Estimates from a network trained on simulations for real and hypothetical materials (not first-principles results)

With ML-r2SCAN with spin–orbit coupling, we obtain for C₁₂H₁₀BrNO (space group P1̄) a r2SCAN gap with the coupling of 2.96 eV.
Calculations on Li₃N (space group P6₃/mmc) with ML-r2SCAN with spin–orbit coupling yield a r2SCAN gap with the coupling of 1.64 eV.
With ML-r2SCAN with spin–orbit coupling, we obtain for SrAs₂Se₄ (space group P1) a r2SCAN gap with the coupling of 1.11 eV.
Calculations on AlB₂SbAsN (space group P2₁/m) with ML-r2SCAN with spin–orbit coupling yield a r2SCAN gap with the coupling of 0.26 eV.
Calculations on Cs₄Tl₂Ga₂BiBr₁₅ (space group Fdd2) with ML-r2SCAN with spin–orbit coupling yield a r2SCAN gap with the coupling of 2.32 eV.
With ML-r2SCAN with spin–orbit coupling, we obtain for BaSrSbAlO₆ (space group P4₂/nnm) a r2SCAN gap with the coupling of 2.66 eV.
With ML-r2SCAN with spin–orbit coupling, we obtain for CsH₂SeI (space group Pmma) a r2SCAN gap with the coupling of 3.87 eV.
Calculations on C6F7N3OS (space group P-1) with ML-r2SCAN with spin–orbit coupling yield a r2SCAN gap with the coupling of 3.06 eV.
With ML-r2SCAN with spin–orbit coupling, we obtain for La₇ScAl₃Ga₂₁N₃₂ (space group R3m) a r2SCAN gap with the coupling of 2.04 eV.
With ML-r2SCAN with spin–orbit coupling, we obtain for NaCa₂ScF₈ (space group Pca2₁) a r2SCAN gap with the coupling of 7.19 eV.
With ML-r2SCAN with spin–orbit coupling, we obtain for CsGaUO2(PO4)2 (space group P-1) a r2SCAN gap with the coupling of 2.43 eV.
With ML-r2SCAN with spin–orbit coupling, we obtain for C₇H₂₀ClO₂VSi₂ (space group P1̄) a r2SCAN gap with the coupling of 2.58 eV.
Calculations on LiPbNpO₅ (space group C2/c) with ML-r2SCAN with spin–orbit coupling yield a r2SCAN gap with the coupling of 1.05 eV.
With ML-r2SCAN with spin–orbit coupling, we obtain for C₂₀H₁₃Br₂As (space group P1̄) a r2SCAN gap with the coupling of 2.66 eV.
With ML-r2SCAN with spin–orbit coupling, we obtain for BaSr₃AgS₃F₃ (space group Pm) a r2SCAN gap with the coupling of 2.44 eV.
With ML-r2SCAN with spin–orbit coupling, we obtain for LiTl₂IO₆ (space group C2/m) a r2SCAN gap with the coupling of 2.67 eV.